Surrogate-model predictions for possibly hypothetical materials

When F₆OSr₄ (space group P4₂/nmc) is calculated with ML-r²SCAN, the static dielectric constant κ is 6.8.
When LiNiTlCl6 (space group P-31c) is calculated with ML-r2SCAN+U and HSE06, the static dielectric constant κ is 7.7.
We ran ML-r²SCAN on C₁₈H₂₀N₄O₆ (space group P-1) and found that its static dielectric constant κ is 4.26.
When BaIF (space group P4/nmm) is calculated with ML-r2SCAN and r2SCAN+rVV10, the static dielectric constant κ is 8.3.
When BaF₁₄PbTa₂ (space group P2₁/m) is calculated with ML-r²SCAN, the static dielectric constant κ is 12.3.
When La₂MnO₅ (space group I4/m) is calculated with ML-r²SCAN, the static dielectric constant κ is 20.6.
When MgO₆V₂ (space group C2/m) is calculated with ML-HSE06, the static dielectric constant κ is 13.1.
We ran ML-r2SCAN and r2SCAN+rVV10 on CrS₄ScZn (space group Imma) and found that its static dielectric constant κ is 13.2.
When Mg₄SeTe₃ (space group Pmm2) is calculated with ML-r2SCAN and r2SCAN+rVV10, the static dielectric constant κ is 7.3.
When Al₂GaIn₂NO₆ (space group P6₃mc) is calculated with ML-r²SCAN, the static dielectric constant κ is 9.8.
We ran ML-r2SCAN+U+rVV10 and HSE06 on CrSiCl6·4H2O (space group P21/c) and found that its static dielectric constant κ is 5.12.
When FeO₄Ta (space group P2/c) is calculated with ML-r2SCAN+U and HSE06, the static dielectric constant κ is 26.2.